Calculated results with some random noise added

Formula; Symmetry; System; Functional; Remark; Result
c-Si; -; Ga on Si's site next to Sn on Si's site; approximate HSE06; -; E_B (neutral) 0.44 eV
sapphire (Al2O3); -; complex of hafnium at an aluminum site and substitutional zirconium on the aluminum sublattice; approximate HSE06; -; E(0/-1) − E_VBM 7.01 eV
wurtzite GaN; -; scandium atom occupying a gallium site next to a zinc atom occupying a gallium site; approximate HSE06; -; binding energy at E_F = the conduction band's bottom -0.19 eV
C; Fd-3m; C-site Te with an adjacent C vacancy carrying total charge 0, diamond-cubic; approximate r2SCAN; r2SCAN's barrier changed by -0.51 eV from the smaller supercell to the larger, so it may not be converged in the cell's size; long-range migration barrier (in all three dimensions) 11 eV
diamond-cubic Ge; Fd-3m; single In atom replacing Ge directly beside substitutional Al on the Ge site; approximate HSE06; -; binding energy (positive if they attract) (Al_Ge(-1) + In_Ge(-1) + 2 h⁺ → Al_Ge–In_Ge(0)) -0.34 eV
monoclinic HfO2; -; S on the O sublattice and Lu substituting for Hf on neighbouring sites; approximate HSE06; a level of Lu_Hf–S_O may be missing; binding energy of the complex formed via Lu_Hf(-1) + S_O(+4) → Lu_Hf–S_O(+3) 1.15 eV
zinc-blende AlAs; F-43m; carbon in place of one arsenic atom beside a carbon atom occupying an arsenic site; approximate HSE06; -; binding energy of the pair in charge state -2 -0.53 eV
Hf0.5Zr0.5O2 in hafnia's polar orthorhombic form, with Hf and Zr in alternate (001) planes; -; La on Zr's site next to interstitial H; approximate HSE06; -; binding energy (positive if they attract) (between neutral defects) 4.76 eV
SnO; P4/nmm; interstitial palladium diffusion, tetragonal, charge 0; approximate r2SCAN; -; hopping barrier for long-range diffusion (within the (0 0 1) plane) 0.76 eV
wurtzite AlN; P63mc; Mg on the Al site beside a Hf atom occupying an Al site; approximate HSE06; -; binding energy (positive if they attract) (between neutral defects) 5.04 eV
4H-SiC; P63mc; substitutional O on the C site and one Al atom in place of a host Si atom side by side; approximate HSE06; -; binding energy of the neutral pair 3.55 eV
α-quartz SiO2; -; substitutional F on the O site immediately neighbouring substitutional Ge on the Si site; approximate HSE06; -; position of the 0/-1 level above the VBM 4.59 eV